CaNi$_3$Ga$_2$ intermetallic (P6/mmm)
functional: ML-r2SCAN+rVV10, quasi-harmonic to first order
mean linear thermal expansion at 300 K by r2SCAN: 12.2 10⁻⁶/K

Sr$_{18}$NiTi$_8$O$_{36}$ (strontium nickel titanium oxide) (C2/m), (10$\bar{1}$)-oriented surface, from the bulk band edges
functional: ML-HSE
ionization potential: 5.18 eV

Rb$_2$NaGa$_3$O$_6$ (rubidium sodium gallium oxide) (P$\bar{1}$)
functional: ML-r²SCAN
bulk modulus: 64 GPa

MnIrRh$_2$ intermetallic (Fm$\bar{3}$m), (111)-oriented surface
functional: ML-r²SCAN
surface energy: 2.44 J/m²

SiO$_2$-WO$_3$-Al$_2$O$_3$ glass (29.9 mol% WO$_3$ and 14.9 mol% Al$_2$O$_3$, balance SiO$_2$)
functional: ML-r2SCAN+rVV10
remark: a learned potential made the glass
formation energy: -2.72 eV/atom

La24HfTi11O60 (Pm)
functional: ML-PBEsol+U
electronic permittivity: 4.72

La4Ni5Ru7Rh9 (Cm), (101) surface
functional: ML-RPBE
adsorption energy of OH by RPBE: -0.93 eV

AgCdAlSe$_3$ (silver cadmium aluminum selenide) (Cm), Co substituting for Al, in the growth that favours it most
functional: ML-r2SCAN+rVV10 with HSE06 band edges
remark: further charges may be stable
formation energy with Fermi level in mid gap: 0.33 eV

Sc$_2$RhIr intermetallic (Fm$\bar{3}$m)
functional: ML-r²SCAN
mean linear thermal expansion at 300 K: 8.3 ppm/K

La3PdGe3 (Imm2)
functional: ML-r²SCAN
bulk modulus: 70 GPa

LaY6Sc2 (P-62m)
functional: ML-r²SCAN
plasma frequency: 1.93 eV

TaW$_2$C$_3$ (tantalum tungsten carbide) (P6$_3$/mmc), (0001)-oriented surface
functional: ML-RPBE
adsorption energy of H by RPBE: -0.69 eV

Cs2NdTbTe4 (Pmma)
functional: ML-r²SCAN
electronic permittivity: 5.82

Zn2HfGeO6 (Pna21)
functional: ML-r²SCAN
hole mass: 5.0 m_e

Ti$_2$PdZn intermetallic (I4/mmm)
functional: ML-r²SCAN
energy of formation: -0.40 eV per atom

Al$_{10}$ZnGa$_{12}$Ag intermetallic (C2/m)
functional: ML-r²SCAN
estimated band gap: 0.00 eV

LuSbTe3 (P21/m), (001) surface
functional: ML-r2SCAN+D4
ionization potential: 5.37 eV

Li2CuVO4 (Fm-3m)
functional: ML-r2SCAN and HSE06
static permittivity: 16.5

tetragonal Cu$_2$CdGeSe$_4$ (001) with a B2 YAg (100) overlayer
functional: ML-r2SCAN+rVV10 with HSE06 band edges
remark: this method failed a lab check
electron barrier: 0.36 eV

Br$_2$FHgK (P2$_1$/m)
functional: ML-r2SCAN+rVV10
mean electron mass: 0.51 electron masses

tetragonal Pb$_2$ZrTiO$_6$ (100) [perovskite (110)] with a tetragonal NbPd$_3$ (101) overlayer
functional: ML-r2SCAN+rVV10 with HSE06 band edges
remark: this method failed a lab check
electron barrier: 0.70 eV

AgZnBi$_4$Se$_8$ (silver zinc bismuth selenide) (F$\bar{4}$3m)
functional: ML-HSE
estimated band gap: 0.00 eV

BrF$_4$KTeTl$_2$Zr (I4mm)
functional: ML-HSE
estimated band gap: 2.64 eV

I4/m Ti5Se4(110) on Pbam Bi2Al4O9(010)
functional: ML-r2SCAN+rVV10 with HSE06 band edges
remark: this method failed a lab check
electron barrier: 0.72 eV